* PbBrF(001) on top of InGaN₂(010) [wurtzite (10-10)]: ML-r2SCAN+rVV10 (remark: this method failed a lab check) work of separation per unit area 0.65 J/m2
* AgBr(100) on top of CaS(100): ML-r2SCAN+rVV10 (remark: this method failed a lab check) work of separation per unit area 0.84 J/m2